Calculated results with some random noise added

hafnon, HfSiO4, interstitial Au carrying total charge -1 | approximate r2SCAN | long-range migration barrier (along [0 0 1]) 0.49 eV
monoclinic ZrO2, single Al atom replacing Zr and N at a site normally held by O on neighbouring sites | approximate HSE06 (remark: Al_Zr–N_O(+4) has rearranged away from the named sites) | transition level above valence band (+4/+3) 1.14 eV
4H-SiC, nearest-neighbour configuration of an extra F atom between lattice sites and Mg at a site normally held by Si | approximate HSE06 | 0/-1 level relative to the VBM 1.16 eV
monoclinic HfO2 [P21/c], In in place of one Hf atom next to Si on the Hf site | approximate HSE06 (remark: some electrons of In_Hf–Si_Hf(-2) may be the host's own) | transition level for -1/-2 relative to the VBM 4.99 eV
wurtzite AlN, Ge on Al's site next to Hf on Al's site | approximate HSE06 | thermodynamic 0/-1 level above the valence band 4.25 eV
silicon, tin in place of one silicon atom beside a C_Si substitution | approximate HSE06 | binding energy (attraction positive) for C_Si(0) + Sn_Si(0) → C_Si–Sn_Si(0) -0.33 eV
sphalerite (ZnS), 1NN complex of substitutional Al on the Zn site with Al substituting for Zn | approximate HSE06 | energy of the +2/0 transition above the valence band top 2.85 eV
diamond, Mg occupying one C site adjacent to a single C interstitial | approximate HSE06 (remark: Mg_C–C_i(+1) has rearranged away from the named sites) | E(+1/-1) − E_VBM 2.84 eV